| formula | symmetry | system | theory | remark | result |
|---|---|---|---|---|---|
| trigonal titanium diselenide (0001) contact on hexagonal boron nitride (0001) | - | - | ML-r2SCAN+rVV10 with HSE06 band edges | this method failed a lab check | electron barrier 4.13 eV |
| a-InBON (34.6 at.% In, 9.2 at.% B, 37.1 at.% O and 19.1 at.% N) | - | - | ML-r2SCAN with HSE06's shift | a learned potential made the glass; this method failed a lab check | estimated Tauc gap 2.04 eV |
| SnCu2Te3(010) | Imm2, No. 44 | - | ML-r2SCAN+rVV10 | - | work function 4.66 eV |
| ZnFe2Sc | Fm-3m, No. 225 | - | ML-DFT (r2SCAN) | - | bulk modulus 103 GPa |
| Al2CdSiAs4 | P-1, No. 2 | - | an ML model of an optimally tuned hybrid with spin-orbit coupling | - | estimated band gap 2.10 eV |
| YFePd6 | P4/mmm | - | ML-r2SCAN, quasi-harmonic to first order | - | mean linear thermal expansion at 300 K by r2SCAN 12.5 10⁻⁶/K |
| In3SbS4 | Pmn21, No. 31 | - | ML-r2SCAN+rVV10 | - | shear modulus 10.3 GPa |
| HfGaH14C17O5(120) | Pmm2, No. 25 | - | ML-DFT (r2SCAN) | - | ionization energy 5.40 eV |
| ZnFeTiNb3O12 | R3c, No. 161 | - | ML-r2SCAN+U and HSE06 | - | static dielectric constant 43.8 |
| Li2O2 | C2/m, No. 12 | H_{i} center | ML-r2SCAN with HSE06 band edges | further charges may be stable | transition level above valence band (0/-1) 2.00 eV |
| Sc17GaMo3O36 | P1 | at 300 K | ML-DFT (r2SCAN) | - | isotopically pure lattice thermal conductivity 3.6 W/(m K) |
| MgPt7Ge2 | I4/mmm | (100) surface | ML-DFT (r2SCAN) | - | surface energy 1.56 J/m2 |
| amorphous aluminum calcium oxide (Ca/(Al+Ca) = 0.22) | - | - | ML-r2SCAN with HSE06's shift | a learned potential made the glass; this method failed a lab check | estimated Tauc gap 5.53 eV |
| Mo7La7O30 | P-1, No. 2 | - | ML-r2SCAN+U | - | mean electron effective mass 9.3 m_e |
| Ne | Fm-3m, No. 225 | V_{Ne} migration, path: the easiest | ML-HSE06 on a learned potential's paths | - | migration barrier 0.07 eV |
| IrReGaK2O9 | P2/c, No. 13 | F_{O} center | ML-hybrid DFT (HSE06) | further charges may be stable | transition level above valence band (+1/0) 1.26 eV |
| monolayer WS2 on Sb(01-12) | - | - | ML-r2SCAN+rVV10 with HSE06 band edges | this method failed a lab check | electron barrier 0.52 eV |
| nickel monoaluminide (110)/rock salt-structured magnesium oxide (110) | - | - | ML-r2SCAN+rVV10 | this method failed a lab check | work of separation 1.98 J/m² |
| MnLa8C7O4(110) | Fm-3m, No. 225 | - | ML-DFT (r2SCAN) | - | adsorption energy of H by r2SCAN -0.92 eV |
| a-Si–As–Te–Se (26 at.% Si, 29 at.% As, 32 at.% Te and 13 at.% Se) | - | - | ML-r2SCAN+D3 | a learned potential made the glass | estimated gap without tail states 1.40 eV |
| SnCuO3(010) | Cc, No. 9 | - | ML-r2SCAN+rVV10 | - | ionization energy 6.35 eV |
| NaPd(SO4)2 | C2/m | - | ML-r2SCAN, without spin-orbit coupling, over all directions | - | mean electron effective mass 3.1 m_e |
| Sn3Pb | P-4m2, No. 115 | - | ML-DFT (r2SCAN) | without LO-TO splitting | highest zone-center phonon frequency 167 cm-1 |
| GaP3N6 | R-3, No. 148 | neutral V_{N} center, nitrogen chemical potential at its upper limit | ML-DFT (r2SCAN) | - | formation energy 3.19 eV |